Machine-learning estimates, not calculations

Within ML-r2SCAN+rVV10, Cmcm HfTe5(010) on I41/amd ZrSiO4(100) (remark: this method failed a lab check: work of separation) is found to have a work of separation of 0.2 J/m².
a film of Ta5B6 (010) [Cmmm] on RbLaSe2 (10-14) [R-3m] was studied in ML-r2SCAN+rVV10 (remark: this method failed a lab check: work of separation), where its work of separation equals 1.1 J/m².
Within ML-r2SCAN+rVV10, the Si-terminated V3Si (111)/Rh (111) interface (remark: this method has passed no lab check, and failed one on pairs that react) is found to have a work of separation of 5.1 J/m².
a film of LaRh (001) [Cmcm] on LaB6 (111) [Pm-3m] was studied in ML-r2SCAN+rVV10, where its work of separation equals 1.8 J/m².
P42/mnm GeO2(100) on Fm-3m CrN(100) was studied in ML-r2SCAN+rVV10, where its work of separation equals 1.6 J/m².
a film of MgB2 (0001) [P6/mmm] on CsCuO (100) [Cmcm] was studied in ML-r2SCAN+rVV10 (remark: this method failed a lab check: work of separation), where its work of separation equals 0.9 J/m².
a film of Pd3S (110) [Cmcm] on Pt3Ge (112) [I4/mcm] was studied in ML-r2SCAN+rVV10, where its work of separation equals 2.9 J/m².
P63/mmc Tb(10-11) on P6/mmm TiB2(0001) was studied in ML-r2SCAN+rVV10, where its work of separation equals 4.5 J/m².
Cmcm NiB(010) on Pm-3m ScPt3(100) was studied in ML-r2SCAN+rVV10, where its work of separation equals 3.4 J/m².
Within ML-r2SCAN+rVV10, the YAlO3 (010)/Sb (0001) interface (remark: this method failed a lab check: a work of adhesion's change between two substrates) is found to have a work of separation of 0.9 J/m².
Within ML-r2SCAN+rVV10, a film of ThO2 (111) [Fm-3m] on RbErS2 (0001) [R-3m] is found to have a work of separation of 0.2 J/m².
Within ML-r2SCAN+rVV10, a film of TiW (100) [Fd-3m] [bcc (100)] on Mo (100) [Im-3m] is found to have a work of separation of 7.1 J/m².
Within ML-r2SCAN+rVV10, Fm-3m DyH2(110) on Fm-3m VN(100) is found to have a work of separation of 1.8 J/m².
a film of Rh (100) [Fm-3m] on InSb (100) [F-43m] was studied in ML-r2SCAN+rVV10 (remark: this method failed a lab check: work of separation), where its work of separation equals 3 J/m².
Within ML-r2SCAN+rVV10, F-43m BAs(110) on Pnma P2O5(100) is found to have a work of separation of 0.5 J/m².
Within ML-r2SCAN+rVV10, a film of La (0001) [P6_3/mmc] on ThN (100) [Fm-3m] is found to have a work of separation of 2 J/m².